Machine-learning estimates for known or invented materials (not first-principles results).

Task: estimate the ML-r²SCAN+D3 result for a-As-Ge-S-Ga-Te (26 at.% Ge, 26 at.% S, 16 at.% Ga and 6 at.% Te, balance As) (remark: a learned potential made the glass).
Answer: predicted energy gap excluding band tails 1.45 eV

Task: estimate the ML-r²SCAN+D3 result for amorphous As53Ga6S32Se9 (remark: a learned potential made the glass).
Answer: predicted energy gap excluding band tails 1.58 eV

Q: What does ML-HSE06 give for amorphous As47Sc32Ta21 oxynitride with 20% N (remark: a learned potential made the glass)?
A: The predicted E<sub>g</sub> including tail states is 3.74 eV.

Q: What does ML-r2SCAN give for amorphous Si61Sc25La14 oxide (remark: a learned potential made the glass)?
A: The predicted E<sub>g</sub> including tail states is 4.40 eV.

Q: What does ML-r2SCAN give for a-Al-Mg-Ti-O (cation ratio Al:Mg:Ti = 58:21:21) (remark: a learned potential made the glass)?
A: The predicted E<sub>g</sub> including tail states is 3.29 eV.

Q: What does ML-HSE06 give for a-Ge-S-Se-Ga-Si (24 at.% S, 23 at.% Se, 17 at.% Ga and 11 at.% Si, balance Ge) (remark: a learned potential made the glass)?
A: The predicted energy gap excluding band tails is 2.07 eV.

Q: What does ML-HSE06 give for a-As-S-Ge-Se (34 at.% S, 17 at.% Ge and 5 at.% Se, balance As) (remark: a learned potential made the glass)?
A: The predicted energy gap excluding band tails is 2.14 eV.

Task: estimate the ML-HSE06 result for a-(Ga<sub>0.74</sub>La<sub>0.26</sub>)<sub>2</sub>O<sub>3</sub> (remark: a learned potential made the glass).
Answer: predicted E<sub>g</sub> including tail states 4.53 eV

Task: estimate the ML-r2SCAN result for a-Si-Sr-O (cation ratio Si:Sr = 61:39) (remark: a learned potential made the glass).
Answer: predicted E<sub>g</sub> including tail states 4.30 eV

Task: estimate the ML-HSE06 result for a-S-Sb-Ga-Te (25 at.% Sb, 19 at.% Ga and 11 at.% Te, balance S) (remark: a learned potential made the glass).
Answer: predicted energy gap excluding band tails 1.95 eV

Task: estimate the ML-HSE06 result for amorphous Mg37Y36Si22Ti5 oxynitride with 31% N (remark: a learned potential made the glass).
Answer: predicted E<sub>g</sub> including tail states 3.69 eV

Q: What does ML-r²SCAN+D3 give for a-Te-Ge-S (13 at.% Ge and 6 at.% S, balance Te) (remark: a learned potential made the glass)?
A: The predicted energy gap excluding band tails is 0.94 eV.

Task: estimate the ML-r2SCAN result for amorphous Al49Si40La11 oxynitride with 27% N (remark: a learned potential made the glass).
Answer: predicted E<sub>g</sub> including tail states 3.28 eV

Task: estimate the ML-r2SCAN result for amorphous As71Mg29 oxynitride with 7% N (remark: a learned potential made the glass).
Answer: predicted E<sub>g</sub> including tail states 3.03 eV

Task: estimate the ML-HSE06 result for a-Si<sub>33.8</sub>Sr<sub>1.4</sub>O<sub>56.4</sub>N<sub>8.4</sub> (remark: a learned potential made the glass).
Answer: predicted E<sub>g</sub> including tail states 4.88 eV

Task: estimate the ML-HSE06 result for amorphous As40Si21Te39 (remark: a learned potential made the glass).
Answer: predicted energy gap excluding band tails 1.61 eV

Task: estimate the ML-r²SCAN+D3 result for a-Se-Te-Ge (24 at.% Te and 19 at.% Ge, balance Se) (remark: a learned potential made the glass).
Answer: predicted energy gap excluding band tails 1.42 eV

Task: estimate the ML-HSE06 result for a-Te-Ga-As (14 at.% Ga and 9 at.% As, balance Te) (remark: a learned potential made the glass).
Answer: predicted energy gap excluding band tails 1.24 eV

Q: What does ML-HSE06 give for amorphous Al70Mg30 oxynitride with 21% N (remark: a learned potential made the glass)?
A: The predicted E<sub>g</sub> including tail states is 3.79 eV.

Q: What does ML-r2SCAN give for a-Si-Sr-Y-O (cation ratio Si:Sr:Y = 56:38:6) (remark: a learned potential made the glass)?
A: The predicted E<sub>g</sub> including tail states is 4.37 eV.

Q: What does ML-r²SCAN+D3 give for a-Se-Si-Ge (25 at.% Si and 11 at.% Ge, balance Se) (remark: a learned potential made the glass)?
A: The predicted energy gap excluding band tails is 2.10 eV.

Task: estimate the ML-HSE06 result for amorphous As45S55 (remark: a learned potential made the glass).
Answer: predicted energy gap excluding band tails 2.58 eV

Q: What does ML-HSE06 give for a-Si<sub>15.4</sub>Sc<sub>13.5</sub>Al<sub>10.7</sub>O<sub>47.1</sub>N<sub>13.3</sub> (remark: a learned potential made the glass)?
A: The predicted E<sub>g</sub> including tail states is 4.36 eV.

Task: estimate the ML-HSE06 result for a-Ga-Te-Ge (18 at.% Te and 16 at.% Ge, balance Ga) (remark: a learned potential made the glass).
Answer: predicted energy gap excluding band tails 1.65 eV

Task: estimate the ML-r²SCAN+D3 result for a-S-Ge-Ga-Se (35 at.% Ge, 17 at.% Ga and 9 at.% Se, balance S) (remark: a learned potential made the glass).
Answer: predicted energy gap excluding band tails 1.65 eV

Task: estimate the ML-r²SCAN+D3 result for a-Se-Ga (28 at.% Ga, balance Se) (remark: a learned potential made the glass).
Answer: predicted energy gap excluding band tails 1.42 eV

Task: estimate the ML-HSE06 result for a-Si<sub>15.7</sub>Y<sub>11</sub>Ta<sub>9.9</sub>O<sub>45</sub>N<sub>18.4</sub> (remark: a learned potential made the glass).
Answer: predicted E<sub>g</sub> including tail states 3.83 eV

Q: What does ML-r2SCAN give for a-Si<sub>25.1</sub>La<sub>12.9</sub>O<sub>47.1</sub>N<sub>14.9</sub> (remark: a learned potential made the glass)?
A: The predicted E<sub>g</sub> including tail states is 3.45 eV.

Task: estimate the ML-HSE06 result for a-Ga-Y-Ta-O (cation ratio Ga:Y:Ta = 74:19:7) (remark: a learned potential made the glass).
Answer: predicted E<sub>g</sub> including tail states 4.47 eV

Q: What does ML-HSE06 give for a-S-Ge-Te (21 at.% Ge and 14 at.% Te, balance S) (remark: a learned potential made the glass)?
A: The predicted energy gap excluding band tails is 2.50 eV.

Q: What does ML-r²SCAN+D3 give for a-S-Ge-Se (37 at.% Ge and 16 at.% Se, balance S) (remark: a learned potential made the glass)?
A: The predicted energy gap excluding band tails is 1.99 eV.

Q: What does ML-r²SCAN+D3 give for a-Te-Sb-Se (28 at.% Sb and 6 at.% Se, balance Te) (remark: a learned potential made the glass)?
A: The predicted energy gap excluding band tails is 0.89 eV.